These calculated values have been blurred a little, so none is exact

| compound | space group | system | functional | remark | binding energy (positive if they attract) (v_Hf(0) + v_O(+2) → v_Hf–v_O(+2)) [eV] |
|---|---|---|---|---|---|
| monoclinic HfO2 | P21/c | vacancy of Hf next to a vacancy of O | approximate HSE06 | the host may rearrange around v_Hf–v_O(+2); a lower state of v_Hf–v_O(+2) may be missing; the host may rearrange around v_Hf(0) | 0.66 |